Estimates for ideal, clean interfaces

[ML-estimated r2SCAN+rVV10] rhombohedral PdCoO₂(01-15) with a hexagonal Hf(0001) overlayer: ideal work of separation (W_sep) = 4.98 J m⁻²
[ML-estimated r2SCAN+rVV10] B₂₇-TiB(001) with an orthorhombic Cr₃C₂(001) overlayer: ideal work of separation (W_sep) = 4.92 J m⁻²
[ML-estimated r2SCAN+rVV10] TiO₂(101) (I4₁/amd) with a cubic HfW₂(110) overlayer (remark: this method failed a lab check: work of separation): ideal work of separation (W_sep) = 2.37 J m⁻²
[ML-estimated r2SCAN+rVV10] Pca21 HfO2(100) on P4/nmm LiOH(001): ideal work of separation (W_sep) = 1.09 J m⁻²
[ML-estimated r2SCAN+rVV10] orthorhombic BaBr₂(001) with a trigonal MgI₂(01-11) overlayer: ideal work of separation (W_sep) = 0.29 J m⁻²
[ML-estimated r2SCAN+rVV10] cubic NbC(100) with a hexagonal MgB₂(10-11) overlayer: ideal work of separation (W_sep) = 2.11 J m⁻²
[ML-estimated r2SCAN+rVV10] hexagonal CuS(0001) with a fcc Pt(100) overlayer: ideal work of separation (W_sep) = 2.63 J m⁻²
[ML-estimated r2SCAN+rVV10] rhombohedral NaInS₂(10-14) with a L12 VRh₃(100) overlayer (remark: this method failed a lab check: work of separation): ideal work of separation (W_sep) = 2.22 J m⁻²